Learned estimates of DFT results for real and hypothetical materials (not first-principles results):

[ML-hybrid DFT (HSE06)] ZnGa2S4 (I-4): predicted energy gap = 3.6 eV
[ML-r²SCAN with HSE06 band edges] V/GaN(10-10) stack (remark: this method failed a lab check): barrier height ΦBn = 0.6 eV